{"compound": "SrBiO3(010) on top of Al(111), lattice match 3", "method": "ML-r2SCAN+rVV10", "remark": "this method failed a lab check", "work of separation [J/m²]": 3.20}
{"compound": "HgAl2As2S", "space_group": "Cmc21", "system": "temperature: 300", "method": "ML-r²SCAN", "mean lattice thermal conductivity with one isotope of each element at 300 K by the Boltzmann equation in r2SCAN [W/(m K)]": 2.78}
{"compound": "tetragonal MgRuSn(001)", "space_group": "P4/nmm, tetragonal", "method": "ML-r2SCAN+rVV10", "work function [eV]": 3.52}
{"compound": "Be impurity in Cu at T = 850 K", "method": "ML-r²SCAN", "free energy of segregation to grain boundaries [eV]": -0.40}
{"compound": "SrH2(100) with a NbSe2(0001) overlayer", "method": "ML-r2SCAN+rVV10 with HSE06 band edges", "remark": "this method failed a lab check", "electron barrier [eV]": 3.21}
{"compound": "Na2O3", "space_group": "Cmc21", "system": "Na migration by the interstitial mechanism, charge: 1, path: the easiest", "method": "ML-HSE06 on a learned potential's paths", "migration barrier [eV]": 0.23}
{"compound": "Ac2NF3", "space_group": "Pbcn", "method": "ML-r²SCAN", "electronic permittivity by r2SCAN": 3.58}
{"compound": "fcc Ga", "system": "Al in dilute solid solution", "method": "ML-r²SCAN", "heat of solution from its element [eV]": 0.20}
{"compound": "amorphous Te0.71As0.29", "method": "ML-r2SCAN+D3", "remark": "a learned potential made the glass", "predicted gap without tail states [eV]": 0.92}
{"compound": "hexagonal Zr", "space_group": "P63/mmc, hexagonal", "system": "S in dilute solid solution", "method": "ML-r²SCAN", "heat of solution from its element [eV]": -1.31}
{"compound": "Sr3Sn3TeSe2O3", "space_group": "P4", "method": "ML-r²SCAN", "bulk modulus [GPa]": 39.8}
{"compound": "HoAs(100) on top of XeIF7(001)", "method": "ML-r2SCAN+rVV10", "remark": "this method failed a lab check", "work of separation [J/m²]": 1.76}
{"compound": "La3Hg4Te3Se4", "space_group": "C2", "method": "ML-r²SCAN", "phonon-limited resistivity at 300 K [μΩ cm]": 111}
{"compound": "orthorhombic ScNi2Si", "space_group": "Pnma, orthorhombic", "system": "paired Ni-on-Si and Si-on-Ni antisites, charge: 0", "method": "ML-r²SCAN", "energy to exchange two nearby atoms [eV]": 1.82}
{"compound": "a-Hf0.6P0.4O1.6N0.4/GaN interface", "method": "ML-r2SCAN with hybrid band edges", "remark": "a learned potential made the glass; this method failed a lab check", "electron barrier [eV]": 2.50}
{"compound": "cubic Sr3BiO16(321)", "space_group": "I-43d, cubic", "method": "ML-r2SCAN+rVV10", "work function [eV]": 5.39}